# Surrogate-model predictions for real and hypothetical materials (not simulated directly)

| formula | method | remark | valence band offset ΔEv (positive if lower in the second layer) [eV] |
|---|---|---|---|
| In0.4375Al0.5625As/AlSb on In0.75Ga0.25Sb(001) | ML-HSE06+SOC | this method failed a lab check | -0.11 |
| ZnCdSe (Zn fraction 0.3125)/ZnSe, (001) orientation, at the in-plane lattice constant of InP | ML-HSE06+SOC | this method failed a lab check | -0.11 |
| HgZnS (Hg fraction 0.4375)/ZnCdS (Zn fraction 0.5625), (001) orientation, at the in-plane lattice constant of Hg₀.₃₁₂₅Mg₀.₆₈₇₅S | ML-HSE06+SOC | this method failed a lab check | 0.28 |
| In0.1875Ga0.8125As0.5P0.5/Al0.4375Ga0.5625As on GaAs(001) | ML-HSE06+SOC | this method failed a lab check | 0.05 |
| Ge/AlAsP (P fraction 0.8125), (110) orientation, at the in-plane lattice constant of Ge | ML-HSE06+SOC | this method failed a lab check | 1.51 |
| GaAs/Al0.75Ga0.25As0.5625P0.4375 on AlAs0.0625P0.9375(001) | ML-HSE06+SOC | this method failed a lab check | 0.74 |
| Si/Si₀.₁₈₇₅Ge₀.₇₅Sn₀.₀₆₂₅, (110) orientation, at the in-plane lattice constant of Si | ML-HSE06+SOC | this method failed a lab check | -1.01 |
| InGaAs (In fraction 0.25)/AlAsSb (Sb fraction 0.625), (001) orientation, at the in-plane lattice constant of GaAs | ML-HSE06+SOC | this method failed a lab check | -0.29 |
| ZnSeTe (Te fraction 0.6875)/Hg₀.₆₂₅Cd₀.₃₇₅S₀.₇₅Se₀.₂₅, (110) orientation, at the in-plane lattice constant of InP | ML-HSE06+SOC | this method failed a lab check | 0.53 |
| In0.5Al0.0625Ga0.4375As/GaSb on InP(001) | ML-HSE06+SOC | this method failed a lab check | -0.86 |
| ZnO/Mg₀.₂₅Cd₀.₁₂₅Zn₀.₆₂₅O, (101̄0) orientation, at the in-plane lattice constant of Cd₀.₁₂₅Zn₀.₈₇₅O | ML-HSE06+SOC | this method failed a lab check | 0.21 |
| In0.1875Al0.8125As0.1875Sb0.8125/Al0.0625Ga0.9375Sb on InP(001) | ML-HSE06+SOC | this method failed a lab check | -0.43 |
| InGaAs (In fraction 0.8125)/In₀.₅₆₂₅Al₀.₄₃₇₅As₀.₉₃₇₅P₀.₀₆₂₅, (001) orientation, at the in-plane lattice constant of InP | ML-HSE06+SOC | this method failed a lab check | 0.34 |
| CdSSe (Se fraction 0.5)/GaPSb (Sb fraction 0.9375), (001) orientation, at the in-plane lattice constant of InP | ML-HSE06+SOC | this method failed a lab check | -1.75 |
| InAlSb (In fraction 0.375)/In₀.₅Al₀.₅As₀.₄₃₇₅Sb₀.₅₆₂₅, (001) orientation, at the in-plane lattice constant of GaAs | ML-HSE06+SOC | this method failed a lab check | 0.37 |
| SiGe (Ge fraction 0.25)/SiGe (Ge fraction 0.625), (001) orientation, at the in-plane lattice constant of Si | ML-HSE06+SOC | this method failed a lab check | -0.40 |
| Hg₀.₃₇₅Zn₀.₀₆₂₅Cd₀.₅₆₂₅Se/InAsP (P fraction 0.875), (110) orientation, at the in-plane lattice constant of GaSb | ML-HSE06+SOC | this method failed a lab check | -0.26 |
| In0.375Al0.5625Ga0.0625P/Al0.25Ga0.75As on Si(001) | ML-HSE06+SOC | this method failed a lab check | -0.69 |
| GaAsSb (Sb fraction 0.4375)/In₀.₄₃₇₅Ga₀.₅₆₂₅As₀.₁₂₅P₀.₈₇₅, (110) orientation, at the in-plane lattice constant of In₀.₂₅Ga₀.₇₅As | ML-HSE06+SOC | this method failed a lab check | 0.79 |
| SiGe (Ge fraction 0.59375)/AlGaAs (Al fraction 0.375), (001) orientation, at the in-plane lattice constant of Si₀.₇₁₈₇₅Ge₀.₂₈₁₂₅ | ML-HSE06+SOC | this method failed a lab check | 0.36 |
| InGaAs (In fraction 0.875)/In₀.₂₅Al₀.₃₇₅Ga₀.₃₇₅As, (001) orientation, at the in-plane lattice constant of InP | ML-HSE06+SOC | this method failed a lab check | 0.22 |
| Si₀.₀₃₁₂₅Ge₀.₈₇₅Sn₀.₀₉₃₇₅/SiGe (Ge fraction 0.0625), (110) orientation, at the in-plane lattice constant of MgS₀.₆₈₇₅Se₀.₃₁₂₅ | ML-HSE06+SOC | this method failed a lab check | 0.66 |
| AlAs0.75Sb0.25/GaAs0.75Sb0.25 on InP(001) | ML-HSE06+SOC | this method failed a lab check | -0.51 |
| SiGe (Ge fraction 0.4375)/AlAsSb (Sb fraction 0.1875), (001) orientation, at the in-plane lattice constant of GaAs | ML-HSE06+SOC | this method failed a lab check | 0.39 |
| In₀.₆₈₇₅Ga₀.₃₁₂₅As₀.₈₁₂₅P₀.₁₈₇₅/GaP, (001) orientation, at the in-plane lattice constant of InP | ML-HSE06+SOC | this method failed a lab check | 0.01 |
| AlAsSb (Sb fraction 0.25)/InGaAs (In fraction 0.875), (001) orientation, at the in-plane lattice constant of InP | ML-HSE06+SOC | this method failed a lab check | -0.26 |
| MgSe/In₀.₂₅Al₀.₇₅As₀.₆₂₅Sb₀.₃₇₅, (110) orientation, at the in-plane lattice constant of InP | ML-HSE06+SOC | this method failed a lab check | -2.13 |
| GaAsSb (Sb fraction 0.625)/In₀.₃₇₅Al₀.₃₁₂₅Ga₀.₃₁₂₅As, (001) orientation, at the in-plane lattice constant of InP | ML-HSE06+SOC | this method failed a lab check | 0.65 |
| In₀.₃₁₂₅Ga₀.₆₈₇₅As₀.₈₇₅Sb₀.₁₂₅/InAs, (001) orientation, at the in-plane lattice constant of GaAs | ML-HSE06+SOC | this method failed a lab check | 0.01 |
| In0.125Ga0.875As/In0.1875Al0.375Ga0.4375As on Al0.375Ga0.625As(001) | ML-HSE06+SOC | this method failed a lab check | 0.19 |
| SiGe (Ge fraction 0.84375)/AlGaAs (Al fraction 0.375), (110) orientation, at the in-plane lattice constant of Si | ML-HSE06+SOC | this method failed a lab check | 0.67 |
| MgZnO (Mg fraction 0.375)/InGaN (In fraction 0.375), (0001) orientation, at the in-plane lattice constant of Al₀.₈₁₂₅Ga₀.₁₈₇₅N | ML-HSE06+SOC | this method failed a lab check | -0.69 |